{"formula": "a-TaHfBaInOx (Ta:Hf:Ba:In = 42:36:14:8)", "xc": "ML-r²SCAN+rVV10", "remark": "a learned potential made the glass", "density [g/cm^3]": 7.9}
{"formula": "TbCrGeO5", "sg": "Pbam", "xc": "ML-r²SCAN+U", "remark": "4f levels left out", "predicted band-gap energy [eV]": 3.2}
{"formula": "rhombohedral Zn₄Pt₃Ge", "sg": "R32", "case": "neutral missing Pt atom, Pt-rich chemical potentials", "xc": "ML-r2SCAN", "formation energy E_f [eV]": 1.2}
{"formula": "(111)-oriented cubic MoCrMn₄ surface", "sg": "F-43m", "xc": "ML-r2SCAN", "vacuum work function [eV]": 4.1}
{"formula": "TaNi2 on Si(001)", "xc": "ML-r²SCAN with HSE06 band edges", "remark": "this method failed a lab check", "n-type SBH [eV]": 0.5}
{"formula": "La(111) on Ni2Si(210) (Co2Si structure)", "xc": "ML-r²SCAN+rVV10", "remark": "this method failed a lab check", "separation work [J/m^2]": 3.2}
{"formula": "(010)-oriented triclinic Ba₂Li₅Sc₂Te₆P surface", "sg": "P-1", "xc": "ML-r2SCAN", "surface energy per unit area [J/m^2]": 0.4}
{"formula": "(01-11)-oriented trigonal Li₁₆Pu₇ZrN₁₆ surface", "sg": "P-3m1", "xc": "ML-r2SCAN", "surface energy per unit area [J/m^2]": 0.9}
{"formula": "crystalline TiTa on amorphous Al2O3 with 2 O/nm² between them", "xc": "ML-r2SCAN", "remark": "a learned potential made the glass", "rigid work of separation [J/m^2]": 3.2}
{"formula": "bilayer CuC3NH4I", "xc": "ML-r²SCAN+rVV10", "remark": "this method failed a lab check", "work of adhesion (Wad) [J/m^2]": 0.22}
{"formula": "(101)-oriented tetragonal NiCu surface", "sg": "P4/mmm", "xc": "ML-r2SCAN", "r²SCAN adsorption energy of H [eV]": -0.6}
{"formula": "a-Hf–Te–Se (10 at.% Hf, 75 at.% Te and 15 at.% Se)", "xc": "ML-r²SCAN+rVV10", "remark": "a learned potential made the glass", "density [g/cm^3]": 5.8}
{"formula": "(331)-oriented cubic ScReIr₆ surface", "sg": "Fm-3m", "xc": "ML-r2SCAN", "vacuum work function [eV]": 4.6}
{"formula": "a-Hf₀.₇Al₀.₃O₁.₃₅N₀.₃₄ gate dielectric on 4H-SiC", "xc": "ML-r²SCAN with hybrid band edges", "remark": "a learned potential made the glass; this method failed a lab check", "conduction-band offset ΔEc (barrier for electrons) [eV]": 0.5}
{"formula": "triclinic Cu₂GaSbO₆", "sg": "P-1", "xc": "ML-r²SCAN+U", "B0 [GPa]": 156}
{"formula": "amorphous SiO₂/HfO₂ with a mixed-oxide dipole layer (75% Li, 25% Be)", "xc": "ML-r2SCAN", "remark": "a learned potential made the glass; this method failed a lab check; the HfO2 is largely crystalline", "ΔVt [V]": -0.68}